According to ML-DFT-r2SCAN, Li5TaAg2P2O12 in C2/m has a formation energy of -2.19 eV/atom.
According to ML-RPBE, the (0001) surface of YNb3 in R-3m has an adsorption energy of O by RPBE of -2.48 eV.
According to ML-r2SCAN+rVV10, NbSb2(10-1) [C2/m] on a ThGe(100) [Fm-3m] substrate, lattice match 2 (remark: this method failed a lab check) has a work of separation of 1.17 J/m².
At the ML-r2SCAN with HSE06 band edges level, a PdSb contact on BP(110) (remark: this method failed a lab check) shows an electron barrier of 1.31 eV.
According to ML-r2SCAN+rVV10, amorphous silicon lanthanum boron oxynitride (Si0.75La0.19B0.06O0.662N0.809) (remark: a learned potential made the glass) has a Young's modulus of 127 GPa.
At the ML-r2SCAN+rVV10 with HSE06 band edges level, CuInSe2(101) [I-42d] with a Ge(110) [Fd-3m] overlayer shows a valence offset (film less substrate) of 0.73 eV.
At the ML-DFT-r2SCAN level, C and Ge on each other's sites in Fe5Ge2C in I4/mcm (charge: 0) shows an energy to exchange two nearby atoms of 2.23 eV.
According to ML-r2SCAN+U and HSE06, CuCo2(AsO4)2 in P-1 has a static dielectric constant of 7.3.
According to ML-DFT-r2SCAN, a V_Ga⁰ center in GaAs in F-43m (Ga-rich) has a formation energy of 3.64 eV.
According to ML-r2SCAN+rVV10, a-S0.53Ge0.32Sb0.15 (remark: a learned potential made the glass) has a formation energy of -0.17 eV/atom.
At the ML-r2SCAN+rVV10 with HSE06 band edges level, the 1L ZrNCl/VN(100) interface (remark: this method failed a lab check) shows an electron barrier of 0.09 eV.
At the ML-r2SCAN+rVV10 with HSE06 band edges level, In(110) [I4/mmm] on top of SrTiO3(110) [Pm-3m], lattice match 2 (remark: this method failed a lab check) shows an electron barrier of 0.19 eV.
At the ML-DFT-r2SCAN level, LiRbF2 in R-3m shows a predicted band gap of 7.16 eV.
According to ML-DFT-r2SCAN, amorphous Sb91Y9 oxide (remark: a learned potential made the glass) has a formation energy of -1.90 eV/atom.
According to ML-DFT-r2SCAN, Ba2In2O5 in Pmm2 has a hole mass of 0.78 m_e.
At the ML-r2SCAN+rVV10 with HSE06 band edges level, HfGe2(010) [Cmcm] on top of InTaO4(110) [P2/c] (remark: this method failed a lab check) shows an electron barrier of 1.24 eV.
At the ML-DFT-r2SCAN level, InNbO2 in P-6m2 shows a resistivity at 300 K of 27.6 μΩ cm.
At the ML-DFT-r2SCAN level, a dilute Si solute in Ga in Fm-3m shows a heat of solution from its element of 0.77 eV.
At the ML model of the study of adsorption in HSE06 (starting from r2SCAN's structures) level, a (001)-oriented ZrMgSb surface in P4/nmm shows an adsorption energy of H by HSE06 of 0.19 eV.
According to ML-DFT-r2SCAN, a-Si0.54Ta0.46O2.23 (remark: a learned potential made the glass) has a formation energy of -2.92 eV/atom.
According to an ML model of the study of adsorption in HSE06+D4 (starting from r2SCAN's structures), a (001)-oriented LaCu2Bi2 surface in P4/nmm has an adsorption energy of S by HSE06+D4 of -1.50 eV.
At the ML-DFT-r2SCAN level, a (112)-oriented V4FeRh4 surface in I4/mmm shows a work function of 4.16 eV.
According to ML-r2SCAN with HSE06 band edges, a V_O center in BiPO4 in I4_1/amd (in the growth that favours it most) (remark: further charges may be stable) has a formation energy with Fermi level in mid gap of 1.37 eV.
According to ML-DFT-HSE06, Zn2CoAsO6 in C2/c has a predicted band gap of 3.71 eV.
According to ML-DFT-r2SCAN, Na2Y2Al9Ga in C2 has a predicted band gap of 0.00 eV.
According to an ML model of an optimally tuned hybrid with spin-orbit coupling, Cd3Cr2Se6 in R3 has a predicted band gap of 1.27 eV.
At the ML-r2SCAN+rVV10 with HSE06 band edges level, S on Cd's site in Cd4Te3S in F-43m (remark: further charges may be stable) shows a transition level above valence band (+1/0) of 0.19 eV.
According to ML-RPBE, a (201)-oriented Ca2Re3Ni2 surface in Pmmn has an adsorption energy of N by RPBE of -1.21 eV.
At the ML model of a learned potential level, amorphous As23Sb14Al13Se50 shows a density of 4.55 g/cm³.
According to ML-r2SCAN+rVV10, PdAsS (2L) (remark: this method failed a lab check) has a work of separation of 0.458 J/m².
According to ML-DFT-HSE06, a (112)-oriented SeGe2 surface in P-4c2 (from the bulk band edges) has an ionization potential of 5.02 eV.
At the ML-r2SCAN+rVV10 level, monolayer MoSe2 on Zr(0001) shows a unrelaxed work of separation of 2.21 J/m².